Approximate values from a learned model for materials that may not exist (not calculations)

- amorphous Si59Mg23P15Zn3 oxide: ML-r²SCAN with HSE06's shift (remark: a learned potential made the glass; this method failed a lab check) estimated band gap energy by the Tauc method 6.40 eV
- amorphous Si43Te43Ge14: ML-r²SCAN with HSE06's shift (remark: a learned potential made the glass; this method failed a lab check) estimated band gap energy by the Tauc method 0.90 eV
- a-Ga$_{46}$Si$_{33}$Ge$_{21}$: ML-r²SCAN with HSE06's shift (remark: a learned potential made the glass; this method failed a lab check) estimated band gap energy by the Tauc method 0.95 eV
- amorphous Hf57Al43 oxynitride with 58% N: ML-r²SCAN with HSE06's shift (remark: a learned potential made the glass; this method failed a lab check) estimated band gap energy by the Tauc method 3.45 eV
- a-Se$_{63}$P$_{24}$Te$_{13}$: ML-r²SCAN with HSE06's shift (remark: a learned potential made the glass; this method failed a lab check) estimated band gap energy by the Tauc method 1.28 eV
- amorphous Si78B22 oxynitride with 65% N: ML-r²SCAN with HSE06's shift (remark: a learned potential made the glass; this method failed a lab check) estimated band gap energy by the Tauc method 4.77 eV
- amorphous Zr75Hf18Ge7 oxide: ML-r²SCAN with HSE06's shift (remark: a learned potential made the glass; this method failed a lab check) estimated band gap energy by the Tauc method 5.12 eV
- a-Si$_{58}$Zr$_{30}$Se$_{12}$: ML-r²SCAN with HSE06's shift (remark: a learned potential made the glass; this method failed a lab check) estimated band gap energy by the Tauc method 2.13 eV
- amorphous HfO$_2$-doped ZrO$_2$ (16 mol% HfO$_2$): ML-r²SCAN with HSE06's shift (remark: a learned potential made the glass; this method failed a lab check) estimated band gap energy by the Tauc method 5.08 eV
- amorphous Sr46Zn17Se37: ML-r²SCAN with HSE06's shift (remark: a learned potential made the glass; this method failed a lab check) estimated band gap energy by the Tauc method 2.23 eV
- a-S$_{60}$Ga$_{21}$In$_{12}$Se$_7$: ML-r²SCAN with HSE06's shift (remark: a learned potential made the glass; this method failed a lab check) estimated band gap energy by the Tauc method 2.10 eV
- amorphous Pb48Te19Al19Y14 oxide: ML-r²SCAN with HSE06's shift (remark: a learned potential made the glass; this method failed a lab check) estimated band gap energy by the Tauc method 3.19 eV